Estimates, from a fitted model

# ML-estimated E_g [electron volts]; ML-estimated thermal conductivity [W/m·K]
Lu1.98Yb0.02O3 5.67, 9
CuGaTe1.5S0.5 1.50, 2.8
Yb3Gd3Sb6Se2O30 3.87, 3.8
Zn0.91Hg0.09Se (zinc mercury selenide) 2.04, 3.1
CaFe4P11.95As0.05 0.26, 9
Cd0.95Mn0.05Zn4Se4S 2.56, 3.1
KCr5O8 (potassium chromium oxide) 2.53, 5.3
EuAg2TbSe4 (europium silver terbium selenide) 1.28, 0.69